Learned estimates of DFT results for possibly hypothetical materials (not calculations)

According to ML-r2SCAN, the (20-1) surface of La3IrMn3 in C2/m has a DFT-r2SCAN adsorption energy of atomic sulfur of -3.48 eV. According to ML-r²SCAN, quasi-harmonic to first order, TiPd4Al in C2/m has a mean linear thermal expansion coefficient at room temperature from r2SCAN of 11.9 ppm/°C. According to ML-r²SCAN+rVV10 with HSE06 band edges, the orthorhombic GdAlO3 (001)/cubic InP (110) interface (remark: 4f levels left out) has a valence band discontinuity ΔEv (positive if higher in GdAlO3) of -2.65 eV. At the ML-r²SCAN+rVV10 level, TbNaSe2 in Pm, #6 shows a mh* of 0.76 m0. According to an ML model of a learned potential, amorphous SiO2-La2O3-Sc2O3-Y2O3 (molar ratio 63:21.2:8.9:6.8) has a ρ_mass of 4.23 g/cc. At the ML-HSE06 with spin–orbit coupling level, In0.4375Al0.5625As0.875P0.125/AlSb on In0.9375Ga0.0625As(110) (remark: this method failed a lab check) shows a valence band discontinuity ΔEv (positive if higher in In0.4375Al0.5625As0.875P0.125) of -0.52 eV. At the ML-r2SCAN level, In3La7 in Immm, #71 shows a shear modulus G of 17.4 GPa. At the ML-r²SCAN+rVV10 level, amorphous Fe48H31C17Zr4 (mass density 1.951 g cm⁻³) (remark: a learned potential made the glass) shows a Young's modulus (Y) of 147 GPa. According to ML-r2SCAN, the (001) surface of YMn2GaC in Cmcm has a specific surface energy of 1.81 J m⁻². According to ML-PBEsol, Ti3Sc12HfN16 in Cmm2, #35 has a resistivity ρ at 300 K of 17.9 uOhm cm. According to ML-r2SCAN, Pd4Ni8Ti3Sc3 in F-43m, #216 has a shear modulus G of 62 GPa. According to ML-r²SCAN+rVV10, the (110) surface plane of Ga2MgGeP4 in I-4, #82 has a specific surface energy of 0.99 J m⁻².